Predictions of a model fitted to DFT.

ML-DFT-r2SCAN gives LaSi3N5 (P212121) (at 300 K) a lattice contribution to thermal conductivity in the isotopically pure limit of 8.2 W m⁻¹ K⁻¹. ML-DFT-r2SCAN predicts that MoFe6O12 (No. 148) (temperature: 300) has an isotopically pure average lattice thermal conductivity at 300 K (r2SCAN, BTE) of 3.22 W m⁻¹ K⁻¹. ML-DFT-r2SCAN gives IrY2LiO6 (No. 14) an isotopically pure average lattice thermal conductivity at 300 K (r2SCAN, BTE) of 3.6 W m⁻¹ K⁻¹. ML-DFT-r2SCAN gives CuSbPaO6 (No. 163) an isotopically pure average lattice thermal conductivity at 300 K (r2SCAN, BTE) of 4.1 W m⁻¹ K⁻¹. ML-r²SCAN+rVV10 predicts that BaNa2Sn4Se4S3 (P-1) (at 300 K) has a lattice contribution to thermal conductivity in the isotopically pure limit of 0.68 W m⁻¹ K⁻¹. ML-DFT-r2SCAN gives Ni2La2O5 (No. 84) (absolute temperature 300 K) a lattice contribution to thermal conductivity in the isotopically pure limit of 10.4 W m⁻¹ K⁻¹. ML-DFT-r2SCAN predicts that MgAl2SiN4 (I-42m) has an isotopically pure average lattice thermal conductivity at 300 K (r2SCAN, BTE) of 121 W m⁻¹ K⁻¹. ML-r²SCAN+rVV10 predicts that CdZnGe2AsP3 (P1) (temperature: 300) has an isotopically pure average lattice thermal conductivity at 300 K (r2SCAN, BTE) of 15.3 W m⁻¹ K⁻¹. ML-r²SCAN+D4 predicts that La2GeI2 (R-3m) (temperature: 300) has an isotopically pure average lattice thermal conductivity at 300 K (r2SCAN, BTE) of 3.4 W m⁻¹ K⁻¹. ML-DFT-r2SCAN gives Ca4SbO(BO3)3 (Cm) (at 300 K) a lattice contribution to thermal conductivity in the isotopically pure limit of 1.48 W m⁻¹ K⁻¹. ML-DFT-r2SCAN predicts that Cr6Ba3As4Se14S4 (No. 59) (absolute temperature 300 K) has a lattice contribution to thermal conductivity in the isotopically pure limit of 1.20 W m⁻¹ K⁻¹. ML-r²SCAN+rVV10 gives AlInS3 (No. 11) (absolute temperature 300 K) a lattice contribution to thermal conductivity in the isotopically pure limit of 3.4 W m⁻¹ K⁻¹. ML-DFT-r2SCAN gives CrNa2F4 (No. 113) (absolute temperature 300 K) a lattice contribution to thermal conductivity in the isotopically pure limit of 1.67 W m⁻¹ K⁻¹. ML-r²SCAN+rVV10 gives Mo2SiSe6 (P-3m1) (temperature: 300) an isotopically pure average lattice thermal conductivity at 300 K (r2SCAN, BTE) of 29.2 W m⁻¹ K⁻¹. ML-r²SCAN+rVV10 gives ordered Cs1.8Rb1.2Bi2Cl9 (No. 164) (absolute temperature 300 K) a lattice contribution to thermal conductivity in the isotopically pure limit of 0.33 W m⁻¹ K⁻¹. ML-r²SCAN+rVV10 gives GaHg2S3I (No. 4) (temperature: 300) an isotopically pure average lattice thermal conductivity at 300 K (r2SCAN, BTE) of 0.49 W m⁻¹ K⁻¹. ML-DFT-r2SCAN predicts that AgAsTeO6 (P-31c) has an isotopically pure average lattice thermal conductivity at 300 K (r2SCAN, BTE) of 4.9 W m⁻¹ K⁻¹. ML-r²SCAN+rVV10 gives BaSi2 (Pbcm) (at 300 K) a lattice contribution to thermal conductivity in the isotopically pure limit of 1.35 W m⁻¹ K⁻¹. ML-r²SCAN+U gives Co3Cu2O5 (No. 7) (absolute temperature 300 K) a lattice contribution to thermal conductivity in the isotopically pure limit of 12.3 W m⁻¹ K⁻¹. ML-DFT-r2SCAN gives LiAt·H2O (No. 51) an isotopically pure average lattice thermal conductivity at 300 K (r2SCAN, BTE) of 1.60 W m⁻¹ K⁻¹. ML-DFT-r2SCAN gives Zr2N2Se (No. 164) (absolute temperature 300 K) a lattice contribution to thermal conductivity in the isotopically pure limit of 17.2 W m⁻¹ K⁻¹. ML-DFT-r2SCAN predicts that AlTi3IBr8 (No. 1) (absolute temperature 300 K) has a lattice contribution to thermal conductivity in the isotopically pure limit of 1.03 W m⁻¹ K⁻¹. ML-DFT-r2SCAN predicts that ordered Cs0.5Rb0.5LaWO4 (No. 4) (temperature: 300) has an isotopically pure average lattice thermal conductivity at 300 K (r2SCAN, BTE) of 2.63 W m⁻¹ K⁻¹. ML-DFT-r2SCAN gives Ca2MgS3 (Immm) an isotopically pure average lattice thermal conductivity at 300 K (r2SCAN, BTE) of 6.3 W m⁻¹ K⁻¹. ML-DFT-r2SCAN gives YMn2S4 (No. 8) (absolute temperature 300 K) a lattice contribution to thermal conductivity in the isotopically pure limit of 2.14 W m⁻¹ K⁻¹. ML-DFT-r2SCAN gives Be3Ca2H10 (No. 12) (absolute temperature 300 K) a lattice contribution to thermal conductivity in the isotopically pure limit of 4.2 W m⁻¹ K⁻¹. ML-DFT-r2SCAN predicts that BeSi2Ag2Sn3Se12 (No. 2) (absolute temperature 300 K) has a lattice contribution to thermal conductivity in the isotopically pure limit of 0.71 W m⁻¹ K⁻¹. ML-r²SCAN+rVV10 gives TaEuK5P4 (No. 9) (absolute temperature 300 K) a lattice contribution to thermal conductivity in the isotopically pure limit of 0.83 W m⁻¹ K⁻¹. ML-r²SCAN+U gives VScO3 (No. 9) (absolute temperature 300 K) a lattice contribution to thermal conductivity in the isotopically pure limit of 10.7 W m⁻¹ K⁻¹. ML-r²SCAN+U gives In2Mn3O8 (No. 12) (absolute temperature 300 K) a lattice contribution to thermal conductivity in the isotopically pure limit of 10.3 W m⁻¹ K⁻¹. ML-r²SCAN+rVV10 gives MoAg2CuCs3S6 (No. 62) (absolute temperature 300 K) a lattice contribution to thermal conductivity in the isotopically pure limit of 0.40 W m⁻¹ K⁻¹. ML-DFT-r2SCAN gives InOF (No. 62) (absolute temperature 300 K) a lattice contribution to thermal conductivity in the isotopically pure limit of 4.1 W m⁻¹ K⁻¹.